Estimates, from a fitted model

Columns: ML-estimated bandgap [eV]; ML-estimated room-temperature thermal conductivity [W/(cm K)]; ML-estimated bulk modulus K [gigapascals]; ML-estimated formation enthalpy [eV/atom]; ML-estimated shear modulus G [gigapascals]
AlRb4SbSe5: 2.3 0.00473 16.7 -1.16 7.9
MnHfCl6: 4.2 0.0128 15.6 -1.90 10
CuLiSe4: 1.0 0.0150 41.5 -0.40 19
Te0.96GeAu0.04: 0.67 0.0155 37.6 -0.18 20
TiK4O4: 4.1 0.0148 39.0 -2.33 15
FeZn5GdSe4S4: 1.8 0.0184 62 -1.04 26
SrI1.2Cl0.8 (Fm-3m, No. 225): 5.8 0.0091 26.6 -2.34 11
H2C2N0.2O0.8: 3.5 0.0249 13.0 -0.27 6.2
Na2ZnSnSe3.76Te0.24: 1.9 0.0068 26.4 -0.86 11
Zr0.96Hf0.04S2: 1.8 0.069 37.7 -1.77 26
BiCdTe2Cl: 1.0 0.0052 32.4 -0.53 14
In4Te3S4: 1.5 0.0106 30.9 -0.52 15
PrIn2.94Ga0.06S6: 1.2 0.0093 67 -1.16 28
BaTa2O6: 3.7 0.0254 133 -3.24 77
In2Se2.97S0.03: 1.7 0.0119 32.0 -0.61 14
Mg2Sn0.97Si0.03S4 (Pnma, No. 62): 2.7 0.0159 51 -1.18 27
Al2Mg2S5: 4.4 0.0337 59 -1.54 31
In1.01Cu0.91Se2.09: 1.0 0.053 55 -0.53 22
Zn0.83Hg0.17Se: 1.6 0.0184 61 -0.74 25
Sr2GeSe1.95Te0.05S2: 2.5 0.0091 38.0 -1.57 19
Na4Zn(GeTe3)2: 1.6 0.0055 22.3 -0.67 11
Cu0.4763Li0.1588Ga0.62Ge0.375S2: 2.5 0.0177 54 -0.74 27
ZnCu0.81Ag1.19SnS4: 1.6 0.0142 62 -0.53 23
InAs0.03Sb0.97: 0.17 0.085 46.9 -0.16 22